Q: What does ML-r2SCAN give for a dilute Zn solute in Rh in Fm-3m?
A: The solution energy E_sol (elemental solute reference) is -0.59 eV.

Q: What does ML-HSE06 give for ZnMnGe2O6 in C2/c, monoclinic?
A: The electronic dielectric constant is 3.39.

Task: estimate the ML-r2SCAN+rVV10 with HSE06 band edges result for I-42d AgAlTe2(101) on Pm-3m BaSnO3(110), fit 4.
Answer: valence band step from BaSnO3 to AgAlTe2 2.64 eV

Q: What does ML-DD-RSH-CAM give for a C dopant on a Se site in RbAgSe4 in P212121, orthorhombic (remark: further charges may be stable)?
A: The ε(+/0) − E_v is 0.66 eV.